crystal  symmetry  case  method  result
SrAg2P4O12  P4/nbm  300 K  ML-r2SCAN  isotopically pure lattice thermal conductivity 1.59 W/(m K)
Tl6MoO12  R-3  at 300 K  ML-r2SCAN  isotopically pure lattice thermal conductivity 1.73 W/(m K)
Mn2CrCdMo2O12  P4/nmm  -  ML-r2SCAN  mean lattice thermal conductivity with one isotope of each element at 300 K by the Boltzmann equation in r2SCAN 2.64 W/(m K)
Sr3YN3  Cmcm  300 K  ML-r2SCAN  isotopically pure lattice thermal conductivity 3.3 W/(m K)
NaCdCrF6  Pnma  at 300 K  ML-r2SCAN  isotopically pure lattice thermal conductivity 1.50 W/(m K)
Ba3ZnCdS5  P1  -  ML-r2SCAN+rVV10  mean lattice thermal conductivity with one isotope of each element at 300 K by the Boltzmann equation in r2SCAN 1.09 W/(m K)
Zn5OS4  I-4m2  -  ML-r2SCAN  mean lattice thermal conductivity with one isotope of each element at 300 K by the Boltzmann equation in r2SCAN 16.4 W/(m K)
Mg2AlSbO6  P21/c  temperature: 300  ML-r2SCAN  mean lattice thermal conductivity with one isotope of each element at 300 K by the Boltzmann equation in r2SCAN 7.6 W/(m K)